Properties predicted by machine learning for known or invented materials (not first-principles results).

CsLi3Sn4BiSb3 [C2, no. 5] by ML-r²SCAN+rVV10 -> static relative permittivity 19.6
MnGeO [P1] by ML-DFT (r2SCAN) -> formation enthalpy -1.04 eV per atom
CsCl (110)/rhombohedral BaTiO3 (11-20) interface by ML-r²SCAN+rVV10 (remark: this method failed a lab check) -> ideal work of separation 0.61 J/m²
K3Na24Li21Sb2P14 [P-3m1] by ML-DFT (r2SCAN) -> bulk elastic modulus 28.0 GPa